ML estimates for real and hypothetical materials (not calculations):

ML-DFT (r2SCAN) predicts that SrPdSb (F-43m, cubic) has a vibrational contribution to the free energy at 50 K of 17.5 meV per atom.